Neither calculated nor measured, every value below is a machine-learned model's estimate of what the named method would find. Some random noise has been added.

For the TiN (001)/Al-terminated 211 MAX-structured Ti2AlC (0001) boundary decorated with an amount of Cl equivalent to 0.59 ML (remark: not checked against measurements), ML-predicted r2SCAN gives the relaxed separation energy per unit area as 0.9 J/m2.
For the Ni (111)/rock salt-structured ZrN (110) interface after the addition of H at a dose of 1.1e15 cm^-2 (remark: this method has passed no lab check, and failed one on pairs that react), ML-predicted r²SCAN+rVV10 gives the relaxed work of separation (cost per unit area of detaching the film, with the impurity on the more favourable face) as 2.5 J/m2.
Within ML-predicted r²SCAN+rVV10, the relaxed adhesion energy (work per area to split the interface, minimized over which surface keeps the impurity) for a layer of NiAl (110) on a substrate of N-terminated TaN (11-21) (ε-TaN type) with 12.9 atoms/nm² of H sandwiched between them (remark: this method has passed no lab check, and failed one on pairs that react) comes to 1.4 J/m2.
For CoAl (110) deposited over 4.5 atoms/nm² of O on Co-terminated FeSi-structured CoSi (111) (remark: not checked against measurements), the impurity-modified work of separation at the ML-predicted r2SCAN level of theory is 1.4 J/m2.
With exchange and correlation described by ML-predicted r2SCAN, the relaxed work of separation for Cu (001)/FeSi-structured CoSi (110) with 0.56 ML of N between film and substrate (remark: not checked against measurements) is about 1.5 J/m2.
Next is the Cr (110)/HfO2 (-111) (baddeleyite type) stack with F at 3/4 monolayer coverage between the layers (remark: not checked against measurements), where ML-predicted r2SCAN puts the relaxed separation energy per unit area at about 0.5 J/m2.
At the ML-predicted r2SCAN level, the impurity-modified work of separation for Ti (0001) on Al-terminated 211 MAX-structured Ti2AlC (0001) with 3.5e14 atoms/cm² of H between them (remark: not checked against measurements) is 3.14 J/m2.
In this work, the interfacial work of separation for the W (110)/Hf-terminated orthorhombic perovskite-structured SrHfO3 (101) interface after the addition of an amount of Cl equivalent to 0.89 ML (remark: this method failed a lab check: a work of adhesion's change between two substrates) at the ML-predicted r²SCAN+rVV10 level is 0.6 J/m2.
Question: For the Cu3Au (111)/fluorite-structured CaF2 (111) junction incorporating 4.5e14 Ti atoms per square centimetre (remark: not checked against measurements), what is the relaxed work of adhesion in ML-predicted r2SCAN? Answer: 0.8 J/m2.
Note on the Ir (111)/ZrO2 (111) (baddeleyite type) boundary decorated with a sheet density of 2.0e14 C atoms per cm² (remark: not checked against measurements): work of separation (relaxed, with the impurity staying on whichever surface gives the lower energy) with ML-predicted r2SCAN is 0.65 J/m2.
The ML-predicted r²SCAN+rVV10 relaxed work of adhesion for X1 oxyorthosilicate-structured La2SiO5 (100) coated with Pb (111), with F at 7.6 atoms per nm² at the boundary (remark: this method failed a lab check: a work of adhesion's change between two substrates) is 1.2 J/m2.
In this work, the interfacial work of separation (both surfaces relaxed, impurity retained by the one that binds it more strongly) for the Mg (0001)/CrB-structured YSi (010) interface with 3.1e14 atoms/cm² of B (remark: not checked against measurements) at the ML-predicted r2SCAN level is 2.05 J/m2.
